Estimates for ideal, clean interfaces

Compound	Functional	Remark	Result
P2₁/m Zn₃Mo₂O₉(101)/P4̄2₁m BaS₃(001) stack	surrogate r2SCAN+rVV10	-	work of separation (WoS) 0.49 J/m^2
P4/mmm NbIr(100) on Cmcm ZrSi2(021)	surrogate r2SCAN+rVV10	-	work of separation (WoS) 4.43 J/m^2
Fm3̄m MnSe(100)/Cmcm CaSO₄(001) stack	surrogate r2SCAN+rVV10	-	work of separation (WoS) 0.38 J/m^2
Fm-3m LaP(100) on Pm-3m SrTiO3(100)	surrogate r2SCAN+rVV10	-	work of separation (WoS) 1 J/m^2
P6̄m2 MoC(101̄0)/Cmcm Nb₂B₃(010) stack	surrogate r2SCAN+rVV10	-	work of separation (WoS) 5.17 J/m^2
Pnma Ni₂Si(101)/P6̄m2 WN(101̄0) stack	surrogate r2SCAN+rVV10	-	work of separation (WoS) 2.12 J/m^2
R3̄m B(101̄1)/Fd3̄m C(100) stack	surrogate r2SCAN+rVV10	-	work of separation (WoS) 6.41 J/m^2
C2/m Hf₂Te(100)/Pm3̄m CsAu(110) stack	surrogate r2SCAN+rVV10	this method failed a lab check: work of separation	work of separation (WoS) 1 J/m^2
R3̄m LiPb(011̄2)/P6̄m2 WC(112̄0) stack	surrogate r2SCAN+rVV10	-	work of separation (WoS) 2.37 J/m^2
P4̄m2 CdZnTe₂(100) [zincblende (110)]/F4̄3m SiGe(110) stack	surrogate r2SCAN+rVV10	-	work of separation (WoS) 1.12 J/m^2
Immm Ti3B4(001) on Pm-3m YMg(110)	surrogate r2SCAN+rVV10	-	work of separation (WoS) 2.44 J/m^2
P6₃/mmc Ti₂InN(0001)/I4/mmm ZrAl₃(101) stack	surrogate r2SCAN+rVV10	-	work of separation (WoS) 3.76 J/m^2
Fd3̄m YPt₂(100)/P4₂/n Zr₃Ge(100) stack	surrogate r2SCAN+rVV10	-	work of separation (WoS) 3.71 J/m^2
Im3̄m W(110)/Cmcm Hf₃AlN(001) stack	surrogate r2SCAN+rVV10	-	work of separation (WoS) 4.33 J/m^2
Pm-3m CoGa(110) on Cmcm CsCuO(100)	surrogate r2SCAN+rVV10	this method failed a lab check: work of separation	work of separation (WoS) 0.8 J/m^2
rhombohedral perovskite-type LaAlO₃(101̄0) with a Fe(110) overlayer	surrogate r2SCAN+rVV10	this method failed a lab check: a work of adhesion's change between two substrates	interfacial cleavage energy 1.27 J/m^2
Pm3̄m YZn(100)/Fm3̄m NdSb(100) stack	surrogate r2SCAN+rVV10	-	work of separation (WoS) 1.6 J/m^2
Fd3̄m ZrMo₂(110)/R3̄c TeO₃(011̄2) stack	surrogate r2SCAN+rVV10	this method failed a lab check: work of separation	work of separation (WoS) 8.18 J/m^2
R-3m RbErS2(10-14) on I-42d CuBSe2(110)	surrogate r2SCAN+rVV10	-	work of separation (WoS) 0.42 J/m^2
Pbam Ti₉Se₂(010)/Fd3̄m LaNi₂(110) stack	surrogate r2SCAN+rVV10	-	work of separation (WoS) 2.46 J/m^2
Fm3̄m Au(110)/I4/mcm TlInSe₂(211) stack	surrogate r2SCAN+rVV10	this method failed a lab check: work of separation	work of separation (WoS) 1.03 J/m^2
Fm-3m La(110) on Fd-3m Si(100)	surrogate r2SCAN+rVV10	this method failed a lab check: work of separation	work of separation (WoS) 3.35 J/m^2
rock salt-type ZrN(001) with a Cd(0001) overlayer	surrogate r2SCAN+rVV10	this method has passed no lab check, and failed one on pairs that react	interfacial cleavage energy 1.34 J/m^2
P6₃/mmc TlInS₂(0001)/P6₃/mmc WSe₂(0001) stack	surrogate r2SCAN+rVV10	-	work of separation (WoS) 0.22 J/m^2
Fd3̄m YNi₂(110)/P4₁2₁2 SiO₂(001) stack	surrogate r2SCAN+rVV10	this method failed a lab check: work of separation	work of separation (WoS) 2.63 J/m^2
delafossite-type PdCoO₂(011̄2) with a CuAu(101) overlayer	surrogate r2SCAN+rVV10	this method has passed no lab check, and failed one on pairs that react	interfacial cleavage energy 1.8 J/m^2
wurtzite-type AlN(112̄0) with a Na(110) overlayer	surrogate r2SCAN+rVV10	this method failed its lab check	interfacial cleavage energy 0.82 J/m^2
Fd-3m YIr2(100) on Fm-3m HfB12(110)	surrogate r2SCAN+rVV10	-	work of separation (WoS) 4.13 J/m^2
P-62m TaN(11-20) on I4/mmm Sr3Ti2O7(001)	surrogate r2SCAN+rVV10	this method failed a lab check: work of separation	work of separation (WoS) 0.82 J/m^2
P4₂/mnm TaO₂(110)/Pm3̄m FeRh(110) stack	surrogate r2SCAN+rVV10	-	work of separation (WoS) 1.91 J/m^2
Fd3̄m NdPt₂(110)/I4/mcm V₅Si₃(100) stack	surrogate r2SCAN+rVV10	-	work of separation (WoS) 4.02 J/m^2
P6/mmm YB₂(101̄0)/P2₁/c La₂SiO₅(101̄) stack	surrogate r2SCAN+rVV10	this method failed a lab check: work of separation	work of separation (WoS) 1.98 J/m^2